formula & space group & system & functional & remark & result \\
\hline
LiLa4GeS9 & P63 & neutral Li vacancy, Li-rich & ML-DFT (r2SCAN) & - & formation energy 3.45 eV \\
Sr3Cu2Au3 & Cmcm & - & ML-DFT (r2SCAN) & - & plasma frequency 3.14 eV \\
interface between AgMg (110) and 4H-structured SiC (10−10) & - & - & ML-r²SCAN+rVV10 with HSE06 band edges & - & electron barrier 1.80 eV \\
hexagonal Nb$_{5}$N$_{6}$ & P6$_{3}$/mcm & (11-22)-oriented surface & ML-DFT (r2SCAN) & - & work function 3.71 eV \\
LiTl (110)/BAs (110) interface & - & - & ML-r²SCAN+rVV10 with HSE06 band edges & this method failed a lab check & electron barrier 1.50 eV \\
tetragonal K$_{4}$GeSe$_{4}$ & P4$_{2}$/nmc & - & ML-r²SCAN+rVV10 & - & electron effective mass 0.62 m_e \\
ML InSe on a Ru (11-20) electrode & - & - & ML-r²SCAN+rVV10 & - & unrelaxed work of separation 4.27 J/m² \\
tetragonal Fe$_{6}$CoPd$_{27}$ & P4/mmm & (101)-oriented surface & ML-RPBE & - & adsorption energy of CO by RPBE -1.36 eV \\
Rb3NbS4 & P-43m & - & ML-DFT (r2SCAN) & - & static dielectric constant 5.79 \\
monoclinic SrCr$_{2}$O$_{6}$ & C2/m & neutral O vacancy, in the oxygen-rich limit & ML-DFT (r2SCAN) & - & formation energy 2.64 eV \\
monoclinic HfAlSnBO$_{6}$ & P2/c & - & ML-hybrid DFT (HSE06) & - & electronic permittivity 3.85 \\
AlP (110) with a Rh$_{2}$Sn overlayer & - & - & ML-DFT (r2SCAN) & - & interface energy 0.39 J/m² \\
trigonal CaBr$_{2}$·6H$_{2}$O & P321 & Sb on the O site, growth conditions most conducive to defect formation & ML-r²SCAN+rVV10 with HSE06 band edges & further charges may be stable & formation energy with Fermi level in mid gap 3.56 eV \\
tetragonal In$_{5}$Ga$_{2}$BAs$_{8}$ & P-4 & (110)-oriented surface & ML-DFT (r2SCAN) & - & surface energy 0.61 J/m2 \\
triclinic Ag$_{16}$GaLa$_{15}$Se$_{8}$S$_{24}$ & P1 & - & ML-r²SCANh & - & formation energy -1.59 eV/atom \\
InSb3Pt15S13 & P-3m1 & - & ML-r²SCAN+rVV10 & - & plasma frequency 1.97 eV \\
monoclinic Sr$_{21}$Ta$_{6}$B$_{7}$C$_{15}$N$_{9}$ & Cm & (110)-oriented surface & ML-DFT (PBEsol) & - & surface energy 0.78 J/m2 \\
orthorhombic BiRuS & Pbca & - & ML-DFT (r2SCAN) & - & bulk modulus 129 GPa \\
tetragonal Fe$_{4}$Al$_{3}$B$_{2}$ & P4/mmm & neutral Al vacancy, in the aluminum-rich limit & ML-DFT (r2SCAN) & - & formation energy 2.35 eV \\
ZnS (110) with an YGa$_{6}$ overlayer & - & - & ML-DFT (r2SCAN) & - & interface energy -0.20 J/m² \\
amorphous Ga$_{0.43}$Sn$_{0.38}$Zn$_{0.19}$O$_{1.59}$ & - & - & ML-DFT (r2SCAN) & a learned potential made the glass & static dielectric constant 13.4 \\
monoclinic YbTaO$_{4}$ & P2/c & Ca on the Yb site & an ML model of the study of a defect (r²SCAN, against HSE06's band edges) & further charges may be stable & defect's formation energy in mid-gap, under the growth that favours it 0.54 eV \\
monoclinic Cs$_{2}$RbPuCl$_{6}$ & P2$_{1}$/c & - & ML-hybrid DFT (HSE06) & - & predicted band gap 3.80 eV \\
crystalline HfZrN2 on amorphous ZrO2 & - & - & ML-DFT (r2SCAN) & a learned potential made the glass & unrelaxed work of separation 2.41 J/m² \\